# Machine-learning estimates for materials that may not exist (not calculations)

orthorhombic KHo$_{2}$CuSe$_{4}$ (Cmcm, no. 63) was studied in ML-hybrid DFT (HSE06) (remark: 4f levels left out), where its predicted E$_{g}$^dir (with SOC) equals 1.79 eV.

triclinic K$_{2}$CdW$_{2}$O$_{8}$ (P$\bar{1}$, no. 2) was studied in ML-hybrid DFT (HSE06), where its predicted E$_{g}$^dir (with SOC) equals 5.51 eV.

Pr5O4(TeO3)2Cl3 (P1) was studied in ML-hybrid DFT (HSE06) (remark: 4f levels left out), where its predicted E$_{g}$^dir (with SOC) equals 4.86 eV.

monoclinic SrMgUO$_{5}$ (C2/c, no. 15) was studied in ML-DFT (r2SCAN), where its predicted E$_{g}$^dir (with SOC) equals 1.96 eV.

rhombohedral LiAgHg$_{2}$Cl$_{6}$ (R$\bar{3}$, no. 148) was studied in ML-hybrid DFT (HSE06), where its predicted E$_{g}$^dir (with SOC) equals 2.93 eV.

tetragonal Ti$_{4}$GeO$_{10}$ (I4$_{1}$/a, no. 88) was studied in ML-hybrid DFT (HSE06), where its predicted E$_{g}$^dir (with SOC) equals 4.01 eV.

rhombohedral Sr$_{3}$PdC$_{2}$I$_{4}$O$_{13}$ (R3, no. 146) was studied in ML-DFT (r2SCAN), where its predicted E$_{g}$^dir (with SOC) equals 1.88 eV.

triclinic Cs$_{2}$VPPtO$_{7}$ (P$\bar{1}$, no. 2) was studied in ML-GW (G0W0 from r²SCAN), where its predicted E$_{g}$^dir (with SOC) equals 4.81 eV.

Within ML-GW (G0W0 from r²SCAN), Mg3Se2S (Cc) is found to have a predicted E$_{g}$^dir (with SOC) of 4.78 eV.

Within ML-r²SCAN+rVV10, triclinic MnTl$_{6}$Co$_{2}$Sn$_{3}$Se$_{12}$ (P$\bar{1}$, no. 2) is found to have a predicted E$_{g}$^dir (with SOC) of 0.68 eV.

Cs2SnPoSe2 (C2/m) was studied in ML-r²SCAN+rVV10, where its predicted E$_{g}$^dir (with SOC) equals 1.32 eV.

Within ML-GW (G0W0 from r²SCAN), monoclinic LiVO$_{3}$ (Cc, no. 9) is found to have a predicted E$_{g}$^dir (with SOC) of 5.77 eV.

monoclinic CsScSnTe$_{3}$ (P2$_{1}$/m, no. 11) was studied in ML-hybrid DFT (HSE06), where its predicted E$_{g}$^dir (with SOC) equals 1.12 eV.

Within ML-DFT (r2SCAN), SrCaSi (F-43m) is found to have a predicted E$_{g}$^dir (with SOC) of 0.93 eV.

Within ML-hybrid DFT (HSE06), monoclinic C$_{4}$H$_{4}$N$_{2}$S$_{2}$ (P2$_{1}$/c, no. 14) is found to have a predicted E$_{g}$^dir (with SOC) of 3.19 eV.

orthorhombic Sr$_{2}$CaSe$_{3}$ (Immm, no. 71) was studied in ML-hybrid DFT (HSE06), where its predicted E$_{g}$^dir (with SOC) equals 3.36 eV.